According to ML-HSE, BaAgBiTe3 [P21/m] has a high-frequency dielectric constant ε∞ of 10.1. According to ML-r²SCAN, YInF6 (01-12) [R3] has an ionization potential of 9.38 eV. At the ML-RPBE level, the (010) surface of Cu2CdSiO4 [Pc] shows a RPBE ΔE_ads(*N) of 2.38 eV. At the ML-HSE06 + spin-orbit coupling level, the GaSb/In0.125Al0.875As0.125Sb0.875 heterojunction, pseudomorphic on InAs(110) (remark: this method failed a lab check) shows a valence-band offset (GaSb minus In0.125Al0.875As0.125Sb0.875) of 0.42 eV.